Values estimated by a neural network for possibly hypothetical materials (not first-principles results).

With ML-r2SCAN+rVV10, we obtain for the magnesium(0001)–hafnium diselenide monolayer interface an unrelaxed W_sep of 0.55 J m⁻².
Calculations on the gold(110)–lead iodide monolayer interface with ML-r2SCAN+rVV10 yield an unrelaxed W_sep of 0.48 J m⁻².
Calculations on the rhenium(101̄0)–MoSi₂N₄ monolayer interface with ML-r2SCAN+rVV10 yield an unrelaxed W_sep of 0.53 J m⁻².
Calculations on the magnesium(0001)–MoSSe monolayer (S side down) interface with ML-r2SCAN+rVV10 yield an unrelaxed W_sep of 0.70 J m⁻².
With ML-r2SCAN+rVV10, we obtain for the scandium(101̄0)–MoSi₂N₄ monolayer interface an unrelaxed W_sep of 0.48 J m⁻².
Calculations on monolayer HfSe2 on CoSi2(111) with ML-r2SCAN+rVV10 yield an unrelaxed W_sep of 0.53 J m⁻².
With ML-r2SCAN+rVV10, we obtain for monolayer h-BN on As(0001) an unrelaxed W_sep of 0.24 J m⁻².
Calculations on monolayer α-In2Se3 (octahedral In down) on ZrN(100) with ML-r2SCAN+rVV10 yield an unrelaxed W_sep of 2.04 J m⁻².
With ML-r2SCAN+rVV10, we obtain for the cobalt disilicide (111)–molybdenum disulfide monolayer interface an unrelaxed W_sep of 0.37 J m⁻².
Calculations on the AuIn₂(111)–molybdenum disulfide monolayer interface with ML-r2SCAN+rVV10 yield an unrelaxed W_sep of 0.47 J m⁻².
Calculations on the iridium ditelluride–titanium trisulfide monolayer interface with ML-r2SCAN+rVV10 yield an unrelaxed W_sep of 0.33 J m⁻².
With ML-r2SCAN+rVV10, we obtain for the chromium(100)–zirconium nitride chloride monolayer interface an unrelaxed W_sep of 1.36 J m⁻².